Task: estimate the ML-r2SCAN result for Hf10Ta10VMo in Cmme.
Answer: formation energy per atom 0.1 eV atom⁻¹

Task: estimate the ML-LDA result for trigonal CaCo2N2 in P-3m1, #164.
Answer: bulk modulus K 185 GPa

Task: estimate the ML-HSE06 result for triclinic Ca3Bi2IrF9 in P-1, #2.
Answer: estimated Eg 2.1 eV

Task: estimate the ML-HSE06 + SOC result for the In0.9375Al0.0625As0.3125P0.6875/In0.5625Al0.4375P interface, (001) orientation, at the in-plane lattice constant of InP (remark: this method failed a lab check).
Answer: ΔEc (In0.5625Al0.4375P relative to In0.9375Al0.0625As0.3125P0.6875) 0.5 eV

Task: estimate the ML-r2SCAN with HSE06 band edges result for an O monovacancy (V_O) in triclinic Ba3P2O6 in P-1, #2 (in the growth that favours it most) (remark: further charges may be stable).
Answer: midgap formation energy 1.0 eV

Task: estimate the ML-r2SCAN+rVV10 result for Na(110)/α-cristobalite-structured SiO2(101) (remark: this method failed a lab check).
Answer: work of separation W_sep 0.2 J/m^2

Q: What does ML-r2SCAN give for TiNi9Ge2 in P4/mmm?
A: The bulk modulus K is 215 GPa.

Task: estimate the ML-r2SCAN+rVV10 result for BiAuF4 in C2/c.
Answer: electron band mass 1.0 mₑ

Task: estimate the ML-r2SCAN and r2SCAN+rVV10 result for rhombohedral LaSb3Te6 in R-3m, #166.
Answer: static εr 61

Q: What does ML-r2SCAN+rVV10 with HSE06 band edges give for a Ga antisite on the Fe site (Ga_Fe) in rhombohedral Ga4FeSb5 in R3m, #160 (in the growth that favours it most) (remark: further charges may be stable)?
A: The midgap formation energy is 0.1 eV.

Task: estimate the ML-r2SCAN result for a-Fe79B6Hf9Co6 (remark: a learned potential made the glass; the modulus is about 15% above a fully relaxed glass's).
Answer: Young's modulus (Y) 141 GPa

Q: What does ML-HSE06 give for tetragonal GaMnSbO6 in P4_2nm, #102?
A: The ion-clamped dielectric constant is 5.2.